Learned estimates of DFT results for materials that may not exist (not simulated directly):

VO(SbO4) (Cc) by ML-r2SCAN => r2SCAN high-frequency relative permittivity 4.38
Pu2Hf9Ti9O40 (P-1) by ML-HSE06 => estimated band gap 3.32 eV